Calculated results with some random noise added

| compound | symmetry | system | method | remark | result |
|---|---|---|---|---|---|
| gallium mononitride | - | substitutional Mn impurity at the Ga site neighboring a N vacancy (Mn_{Ga}–V_{N}) | approximate HSE06 | - | (+2/+3) defect level above the top of the valence band 0.49 eV |
| alpha-aluminium oxide | R-3c | substitutional Ti impurity at the Al site neighboring a substitutional Zn impurity at the Al site (Ti_{Al}–Zn_{Al}) | approximate HSE06 | - | (+1/+2) defect level above the top of the valence band 0.26 eV |
| monoclinic hafnium dioxide | P21/c | substitutional Mg impurity at the Hf site (Mg_{Hf}) | approximate HSE06 | the host may rearrange around Mg_Hf(+1) | (0/+1) defect level above the top of the valence band 0.91 eV |
| monoclinic zirconium oxide | P21/c | substitutional Hf impurity at the Zr site neighboring a substitutional Ti impurity at the Zr site (Hf_{Zr}–Ti_{Zr}) | approximate HSE06 | - | (0/+1) defect level above the top of the valence band -0.05 eV |